Estimated by a model fitted to DFT

- Si2N2O [Cmc21], N-site Ga with an adjacent N vacancy, q = +1, orthorhombic: ML-r2SCAN kinetic barrier to long-range diffusion 3.97 eV